# Learned estimates of DFT results for known or invented materials

Within ML-r²SCAN, the (001) surface of ZnGa2Al3 (P2/m) is found to have an electron work function of 4.30 eV.

LaSr₅Te₆ (C2/m, monoclinic) was studied in ML-HSE06, where its estimated Eg equals 0.00 eV.

Within ML-HSE06, Sr2B2O5 (Immm) is found to have a clamped-ion dielectric permittivity ε(∞) of 2.68.

Within ML-r2SCAN+rVV10, amorphous Si54Zr46 oxide (remark: a learned potential made the glass) is found to have a mass per unit volume of 3.62 g/cc.

Within ML-r²SCAN, Ba₄Ga₃O₁₈Pb₂Ta₃ (Imm2, orthorhombic) is found to have a ΔEf of -2.74 eV per atom.

Within ML-r²SCAN, Br₃NY₂ (Pbcn, orthorhombic) (evaluated at temperature T = 300 K) is found to have an isotopically pure lattice thermal conductivity of 1.40 W/m-K.

A dilute Al solute in Y (I41/amd) was studied in ML-r²SCAN, where its heat of solution with respect to the pure elemental solute equals -0.72 eV.

amorphous Ga₂₉Ge₁₉S₂₅Se₂₇ was studied in an ML model of a learned potential, where its density (d) equals 4.14 g/cc.

Within ML-r2SCAN+rVV10, UCl₃·7H₂O (P-1, triclinic) is found to have a ΔEf of -1.32 eV per atom.

magnesium ferrite (MgFe₂O₄) (I4₁/amd, tetragonal) was studied in ML-HSE06, where its clamped-ion dielectric permittivity ε(∞) equals 4.38.

Within ML-r2SCAN, quasi-harmonic to first order, BiCaScSe₄ (P2/m, monoclinic) is found to have a mean linear thermal expansion coefficient at 300 K from r2SCAN of 13.0 ppm/°C.

Within ML-r2SCAN with HSE06's shift, amorphous Al36Sb36Se10Te18 (remark: a learned potential made the glass; this method failed a lab check) is found to have an estimated optical gap E_opt from Tauc extrapolation of 0.98 eV.

amorphous Si₀.₅Y₀.₂₉La₀.₂₁OxNy (N/(N+O) = 0.18) was studied in ML-r²SCAN (remark: a learned potential made the glass), where its formation energy E_f equals -3.01 eV per atom.

The (20-21) facet of Co₅Cu (P6/mmm, hexagonal) was studied in ML-r²SCAN, where its specific surface energy equals 2.31 J/m^2.

O₁₄Si₄W₅ (P-1, triclinic) was studied in ML-r2SCAN+U, where its average electron effective mass equals 6.0 mₑ.

Ag₂SiTe₄Zn (Pc, monoclinic) (evaluated at temperature T = 300 K) was studied in ML-r²SCAN, where its isotopically pure lattice thermal conductivity equals 0.88 W/m-K.